Estimates for ideal, clean interfaces

| Formula | Theory | Remark | Interface separation energy [J/m²] |
|---|---|---|---|
| fcc Ni(111)/hexagonal Hf(10$\bar{1}$1) junction | ML-predicted r²SCAN+rVV10 | - | 4.7 |
| C15 NdMg$_2$(100)/rock-salt GdSb(100) junction | ML-predicted r²SCAN+rVV10 | - | 1.9 |
| tetragonal Mo$_3$B$_2$(201)/tetragonal GeO$_2$(100) junction | ML-predicted r²SCAN+rVV10 | this method failed a lab check: work of separation | 1.7 |
| α-Pt$_2$Si(100)/tetragonal AgInS$_2$(110) junction | ML-predicted r²SCAN+rVV10 | this method failed a lab check: work of separation | 1.3 |
| Pm-3m NbRh3(111) on P42/mnm MoO2(101) | ML-predicted r²SCAN+rVV10 | - | 3.4 |
| marcasite-type CuSe$_2$(001)/orthorhombic BaZnOS(110) junction | ML-predicted r²SCAN+rVV10 | this method failed a lab check: work of separation | 0.7 |
| tetragonal Zr$_5$Te$_4$(100)/MoSi2-type TaNi$_2$(110) junction | ML-predicted r²SCAN+rVV10 | - | 1.5 |
| P63/mmc AlTi4N3(0001) on P63/mmc MgMoN2(10-10) | ML-predicted r²SCAN+rVV10 | this method failed a lab check: work of separation | 2.4 |